Values estimated by a neural network (not calculations):

When the (20-1) surface of monoclinic AcOTe (P21/m) is calculated with ML-DFT-r2SCAN, the surface energy per unit area is 0.49 J/m^2. We ran ML-r²SCAN+rVV10 on C10H11F3O2S (P21) and found that its bulk modulus B is 11.2 GPa. We ran ML-DFT-r2SCAN on ZrLa on amorphous HfO2 (remark: a learned potential made the glass) and found that its unrelaxed Wad is 3.01 J/m^2. When monoclinic Hf4Co2In5 (P2/m) is calculated with ML-DFT-r2SCAN, the Drude plasma energy ħΩ_p is 3.04 eV. We ran an ML model of a dielectric-dependent hybrid+SOC on the β-Al1.25In0.5Ga0.25O3/β-(InxGa1−x)2O3 (x = 0.125) heterojunction (substrate: β-Ga2O3(001)) (remark: this method failed a lab check) and found that its barrier height for holes going from β-Al1.25In0.5Ga0.25O3 to β-In0.25Ga1.75O3 is -0.14 eV. When tetragonal ScAl2Sn4Pd5 (P-4m2) is calculated with ML-DFT-r2SCAN, the modulus of rigidity is 33.8 GPa. When the ZrC(100)–monolayer ZrS2 interface is calculated with ML-r²SCAN+rVV10 with HSE06 band edges (remark: this method failed a lab check), the n-type SBH is 0.27 eV. We ran ML-r²SCAN+rVV10 on P4/mmm TiAlN2(001) [rock salt (100)] on F-43m HfPdSn(100) (remark: this method failed a lab check) and found that its ideal work of separation is 1.90 J/m^2. When Mg on Y's site in RbYS2 (R-3m) is calculated with ML-DD-RSH-CAM (remark: further charges may be stable), the (1-/0) defect level above the top of the valence band is 1.05 eV. When the (0001) surface of trigonal Hf4Ti3Ag3B5 (P-3m1) is calculated with ML-DFT-r2SCAN, the r²SCAN ΔE_ads(F) is -0.54 eV. We ran ML-DFT-HSE06 on Ag2CuGeO4 (C2/m) and found that its high-frequency dielectric constant ε∞ is 5.23. We ran ML-r²SCAN+rVV10 on Y3Sb2As (I4/mmm) and found that its predicted band gap is 0.00 eV. We ran ML-r²SCAN+rVV10 on monoclinic Cu16Si8TeSe16S7 (Pm) and found that its conduction-band effective mass is 0.30 m_e. When the (023) surface of Mg3Zn4CuRe2B6 (Cm) is calculated with ML-DFT-r2SCAN, the surface energy per unit area is 1.58 J/m^2. When the neutral V_O defect in rhombohedral YAgO2 (R-3m) (O-rich) is calculated with ML-DFT-r2SCAN, the E_f is 4.69 eV. When the BaZrxTi1−xO3 (x = 0.5)/LaAlxSc1−xO3 (x = 0.75) heterojunction (substrate: GdScO3(001)) is calculated with an ML model of a dielectric-dependent hybrid+SOC (remark: this method failed a lab check), the barrier height for electrons going from BaZr0.5Ti0.5O3 to LaAl0.75Sc0.25O3 is 1.91 eV.